Estimated by a model fitted to DFT

tetragonal ZrO2, mobile interstitial Ni in the +1 charge state
functional: ML-estimated r2SCAN
migration energy: 1.81 eV

CaF2, interstitial N atom in charge state +3, fluorite-type
functional: ML-estimated HSE06
long-range migration barrier: 1.01 eV

LiTaO3 (space group R3c), diffusing Ga interstitials carrying total charge +3, rhombohedral
functional: ML-predicted r2SCAN
migration enthalpy: 1.95 eV

AlAs (space group F-43m), sulfur migration by the interstitial mechanism, zinc-blende, charge 0
functional: ML-predicted HSE06
activation energy for migration: 1.18 eV

BeO (space group P63mc), Hf_Be + V_Be complex with charge -2, wurtzite
functional: surrogate r2SCAN
migration barrier: 2.42 eV

GaN (space group P63mc), interstitial Mn diffusion, wurtzite, charge +3
functional: surrogate r2SCAN
hopping barrier for long-range diffusion: 1.31 eV

Al2O3 (space group R-3c), interstitial Cr diffusion, corundum, charge +1
functional: ML-r2SCAN
migration barrier: 3.23 eV

HfO2 (space group Pca21), C migration by the vacancy mechanism, polar orthorhombic, on O's site, paired with a vacancy of O, charge +2
functional: ML-r2SCAN
kinetic barrier to long-range diffusion: 1.44 eV

Pt, Zn_Pt–V_Pt complex, fcc
functional: surrogate r2SCAN
energy barrier for diffusion (excluding formation): 1.25 eV

ZnSe, mobile interstitial Ge [+1], zinc-blende
functional: ML-estimated HSE06
migration barrier: 0.76 eV

GaP, mobile interstitial Mn in charge state 0, zinc-blende
functional: ML-estimated r2SCAN
energy barrier for diffusion (excluding formation): 0.55 eV

Y2O3, Nb interstitial with charge +5, bixbyite
functional: ML-predicted r2SCAN
migration barrier: 2.09 eV

rock-salt TaC, Sn(Ta) diffusing via V(Ta)
functional: surrogate r2SCAN
energy barrier for diffusion (excluding formation): 4.73 eV

Sc2O3 (space group Ia-3), interstitial B diffusion, bixbyite, charge +1
functional: ML-estimated r2SCAN
migration enthalpy: 1.76 eV

BAs, substitutional Zr on the B sublattice diffusing with a B vacancy carrying total charge 0, zinc-blende
functional: ML-estimated r2SCAN
migration barrier: 4.09 eV

InP (space group F-43m), vacancy-assisted K on In sites (with V_In) in the -5 charge state, zinc-blende
functional: ML-estimated r2SCAN
long-range migration barrier: 2.14 eV